These calculated values have been blurred a little, so none is exact

The Gaᵢ-C_O complex in monoclinic gallium oxide was studied in approximate hybrid DFT (HSE06), where its binding energy (positive if they attract) (C_O(0) + Ga_i(+3) → C_O–Ga_i(+3)) equals 0.25 eV.

Within approximate hybrid DFT (HSE06), the Cuᵢ-Y_Hf complex in monoclinic hafnium oxide in #14 is found to have a transition level above valence band (0/-2) of 4.66 eV.

Within approximate hybrid DFT (HSE06), the Hf_Al-Ga_Al complex in wurtzite aluminum nitride is found to have a binding energy (positive if they attract) (Fermi level at the conduction band's bottom) of 0.31 eV.

Within approximate hybrid DFT (HSE06), the B_Si-B_Si complex in alpha-quartz silica in #154 is found to have a binding energy (positive if they attract) (B_Si(-1) + B_Si(-1) → B_Si–B_Si(-2)) of -1.26 eV.

Br hopping between interstitial positions in ZnSe (zinc selenide) in #216 (zinc-blende, q=-1) was studied in approximate hybrid DFT (HSE06), where its migration barrier (in all three dimensions) equals 0.45 eV.

Diffusion of N-site F via N vacancies in GaN (gallium nitride) in #186 (wurtzite, q=+3) was studied in approximate DFT (r2SCAN) (remark: The guest and the vacancy have formal charges of one sign, so they may repel, and be kept together only by the definition), where its migration barrier (within the (0 0 1) plane) equals 3.74 eV.

Within approximate hybrid DFT (HSE06), Fe hopping between interstitial positions in BN (boron nitride) in #216 (zinc-blende, q=0, unpaired electrons: 2) is found to have a migration barrier (in all three dimensions) of 1.55 eV.

Mg on Ga's site next to Si on As's site in zinc-blende GaAs in F-43m was studied in approximate hybrid DFT (HSE06), where its binding energy (positive if they attract) (Mg_Ga(-1) + Si_As(-1) → Mg_Ga–Si_As(-2)) equals -0.9 eV.

Within approximate hybrid DFT (HSE06), the Na_Sn-Na_Sn complex in alpha-tin monoxide in #129 is found to have a binding energy (positive if they attract) (Na_Sn(-1) + Na_Sn(-1) → Na_Sn–Na_Sn(-2)) of -0.03 eV.

Within approximate DFT (r2SCAN), Co hopping between interstitial positions in SiGe in #216 (ordered zinc-blende, q=+1, unpaired electrons: 2) is found to have a migration barrier (in all three dimensions) of 0.71 eV.

Sn hopping between interstitial positions in YOF (yttrium oxyfluoride) in #166 (rhombohedral, q=0) was studied in approximate DFT (r2SCAN) (remark: The r2SCAN search in the smaller supercell gave a path whose top lies 0.5 eV above this path's highest saddle in that same cell; In r2SCAN another form that isn't compact lies up to 0.6 eV below the one that the barrier counts from; In r2SCAN the search met a form with two or more host atoms on other elements' sites, 2.4 eV under the path's top; The lowest form's or the saddle's largest moves, in the smaller cell and then in HSE06, add up to over 0.8 Å, so HSE06's value is less sure), where its migration barrier (within the (0 0 1) plane) equals 1.03 eV.

Within approximate hybrid DFT (HSE06), P on Se's site next to a vacancy of Se in 2H-WSe2 in P63/mmc (remark: at or just beyond a band edge in HSE06) is found to have a transition level above valence band (+1/0) of -0.63 eV.